Estimated by a model fitted to DFT

compound; symmetry; system; method; remark; result
cubic gallium(III) arsenide; -; Ga-Mg pair (Ga_{As}–Mg_{Ga}); estimated HSE06; shallow levels aren't counted; E_CBM - E(+1/0) 1.22 eV
theta-aluminum oxide; -; Sn-Co pair (Sn_{Al}–Co_{i}); ML-HSE06; shallow levels aren't counted; E_CBM - E(+3/+2) 4.88 eV
diamond cubic Si; Fd-3m; As on Si's site next to interstitial vanadium (V, which isn't a vacancy); ML-predicted HSE06; shallow levels aren't counted; E_CBM - E(+2/+1) 0.6 eV
hexagonal boron nitride; -; Si-Ti pair (Si_{B}–Ti_{B}); ML-estimated HSE06; shallow levels aren't counted; E_CBM - E(+1/0) 2.55 eV
zincblende indium(III) phosphide; F-43m, cubic; Ga-Si pair (Ga_{P}–Si_{In}); ML-estimated HSE06; shallow levels aren't counted; E_CBM - E(+1/0) 0.79 eV
low quartz (silicon dioxide); -; As-C pair (As_{O}–C_{Si}); surrogate HSE06; shallow levels aren't counted; E_CBM - E(+1/0) 4.41 eV
bixbyite In2O3; Ia-3; S on O's site next to Se on O's site; ML-HSE06; shallow levels aren't counted; E_CBM - E(+2/0) 0.84 eV
rhombohedral perovskite LAO; -; As-Nb pair (As_{Al}–Nb_{La}); estimated HSE06; shallow levels aren't counted; E_CBM - E(+1/0) 1.31 eV